Q: What does ML-r2SCAN with HSE06 band edges give for a Zr2Ga/diamond(110) Schottky contact (remark: this method failed a lab check)?
A: The n-type Schottky barrier is 4.32 eV.

Task: estimate the ML-r²SCAN result for the (110) surface of Ag3LaO8P2 [C2/m] (from the bulk band edges).
Answer: E_vac − E_VBM 6.13 eV

Task: estimate the ML-r2SCAN+U, with HSE06's ε∞ result for AlLu2MoO10V3 [P31m].
Answer: static k value 13.3

Q: What does ML-RPBE give for the (001) surface of Al2GeSb2 [P4/nmm]?
A: The hydrogen adsorption energy calculated with the RPBE functional is 0.36 eV.

Task: estimate the ML-r2SCAN+rVV10 result for amorphous W-Zr-O (cation ratio W:Zr = 88:12) (remark: a learned potential made the glass).
Answer: density 5.34 g/cm³

Q: What does ML-r2SCAN+rVV10 give for amorphous Ti0.55Hf0.36La0.09O1.42N0.36 (remark: a learned potential made the glass)?
A: The density is 6.45 g/cm³.

Q: What does ML-r²SCAN give for the (11-1) surface of BaAl2W2N7 [C2/m]?
A: The E_vac − E_VBM is 4.95 eV.

Q: What does ML-r²SCAN give for HoIrGe (holmium iridium germanide) [P6_3mc]?
A: The ħω_p is 3.57 eV.

Task: estimate the ML-r2SCAN+rVV10 result for Fr2LiAlP2 (francium lithium aluminum phosphide) [Ibam].
Answer: bulk modulus K 26.9 GPa

Task: estimate the ML-HSE06+SOC result for the junction between CdS and Zn0.4375Cd0.3125Mg0.25S0.375Se0.625 grown on InP(001) (remark: this method failed a lab check).
Answer: hole barrier from CdS into Zn0.4375Cd0.3125Mg0.25S0.375Se0.625 -0.29 eV

Task: estimate the ML-r²SCAN result for the (10-11) surface of Ti2GaN (titanium gallium nitride) [R3m].
Answer: work function 3.96 eV

Task: estimate the ML-r2SCAN+rVV10 on a learned potential's paths result for Mg interstitial migration in BaMg3Te4 (barium magnesium telluride) [P-43m] (ion charge: 2, path: the easiest).
Answer: activation barrier for hopping 0.61 eV

Q: What does ML-r2SCAN with HSE06 band edges give for a ScPd/InGaAs2(001) Schottky contact (remark: this method failed a lab check)?
A: The n-type Schottky barrier is -0.29 eV.

Q: What does ML-RPBE give for the (21-30) surface of Al4In3GaFeAs9 [P63mc]?
A: The nitrogen adsorption energy calculated with the RPBE functional is 0.81 eV.

Q: What does ML-r2SCAN with HSE06 band edges give for Al_W in GeO5W [Ima2] (remark: further charges may be stable)?
A: The (0/-) defect level above the top of the valence band is 1.62 eV.

Task: estimate the ML model of the study of a defect (r2SCAN+rVV10, against HSE06's band edges) result for Ni on Sb's site in AlGaSb2 [P-4m2] (remark: further charges may be stable).
Answer: defect formation energy E_f (E_F at midgap, most favorable chemical potentials) 2.45 eV